Surrogate-model predictions

| compound | theory | remark | work of separation [J/m²] |
|---|---|---|---|
| hexagonal Co(0001) on cubic ZrB12(100) | ML-estimated r2SCAN+rVV10 | - | 4.4 |
| tetragonal Co2B(211) on orthorhombic HfSi2(010) | ML-estimated r2SCAN+rVV10 | - | 4.6 |
| tetragonal Ni3P(110) on cubic LuNiSb(110) | ML-estimated r2SCAN+rVV10 | this method failed a lab check: work of separation | 2.4 |
| cubic TbZn(100) on hexagonal BN(0001) | ML-estimated r2SCAN+rVV10 | this method failed a lab check: work of separation | 0.9 |
| cubic CsF(100) on cubic GaSb(110) | ML-estimated r2SCAN+rVV10 | - | 0.2 |
| PtSi(011) (MnP structure) covered by Sr(001) | ML-estimated r2SCAN+rVV10 | this method has passed no lab check, and failed one on pairs that react | 2.2 |
| monoclinic Cu2SiS3(010) on cubic Lu2O3(110) | ML-estimated r2SCAN+rVV10 | - | 1.8 |
| V-terminated V2AlC(0001) (211 MAX structure) covered by Pt(111) | ML-estimated r2SCAN+rVV10 | this method has passed no lab check, and failed one on pairs that react | 6.3 |